Machine-learning estimates, not calculations

| Crystal | Functional | Remark | Work of separation [J/m²] |
|---|---|---|---|
| R-3m RbHoSe2(10-11) on P63/mmc YSF(10-10) | surrogate r2SCAN+rVV10 | - | 0.5 |
| CuAu₃(110)/Li(110) junction | surrogate r2SCAN+rVV10 | - | 2.8 |
| NdZn(100)/Y₃TaO₇(010) junction | surrogate r2SCAN+rVV10 | this method failed a lab check: work of separation | 1.4 |
| Hf(0001)/Nb₃Sn(111) junction | surrogate r2SCAN+rVV10 | - | 3.6 |
| Zn(0001)/ZnF₂(110) junction | surrogate r2SCAN+rVV10 | this method failed a lab check: work of separation | 0.6 |
| Zr₅Si₃(101̄1)/Pd(111) junction | surrogate r2SCAN+rVV10 | - | 4.4 |
| P4/mmm TaRu(101) on Fm-3m AgBr(100) | surrogate r2SCAN+rVV10 | this method failed a lab check: work of separation | 1.7 |
| ilmenite-type CaSnO₃(101̄4)/NdRhO₃(100) junction | surrogate r2SCAN+rVV10 | - | 2.3 |
| Cu(110)/CsICl₂(112̄0) junction | surrogate r2SCAN+rVV10 | this method failed a lab check: work of separation | 1.5 |
| R-3c LaCuO3(10-14) on R-3c PrAlO3(11-20) | surrogate r2SCAN+rVV10 | this method failed a lab check: work of separation | 3.3 |
| P6/mmm TiB2(0001) on R-3c Ga2O3(0001) | surrogate r2SCAN+rVV10 | this method failed a lab check: work of separation | 3.6 |
| Au(111)/Ba₂ZrS₄(001) junction | surrogate r2SCAN+rVV10 | this method failed a lab check: work of separation | 0.9 |
| hexagonal NbN(101̄2)/YRh₂(100) junction | surrogate r2SCAN+rVV10 | - | 3.7 |
| Ho₂O₃(110)/HfSe₃(001) junction | surrogate r2SCAN+rVV10 | - | 0.5 |
| Fm-3m NbC(100) on P-6m2 WC(10-10) | surrogate r2SCAN+rVV10 | - | 2.6 |
| Fm-3m Pt(110) on Fm-3m TaN(100) | surrogate r2SCAN+rVV10 | - | 3.8 |
| InTe(100)/GaP(100) junction | surrogate r2SCAN+rVV10 | this method failed a lab check: work of separation | 0.9 |
| Cmcm ScGe2(010) on P-31m PbSb2O6(10-12) | surrogate r2SCAN+rVV10 | this method failed a lab check: work of separation | 2.9 |
| Pm-3m HoMg(100) on Pm-3m LaAlO3(100) | surrogate r2SCAN+rVV10 | this method failed a lab check: work of separation | 3.2 |
| P63/mmc Tm(0001) on Fm-3m Mg2Sn(111) | surrogate r2SCAN+rVV10 | this method failed a lab check: work of separation | 1.7 |
| PdCu₃(110)/RbYS₂(101̄4) junction | surrogate r2SCAN+rVV10 | this method failed a lab check: work of separation | 1.1 |
| TbHg(110)/Ta₅Si₃(101) junction | surrogate r2SCAN+rVV10 | - | 2.9 |
| Im-3m W(110) on Fm-3m Ag(110) | surrogate r2SCAN+rVV10 | - | 2.9 |
| TaN(112̄0) (P6̄m2)/TiN(100) junction | surrogate r2SCAN+rVV10 | - | 3.4 |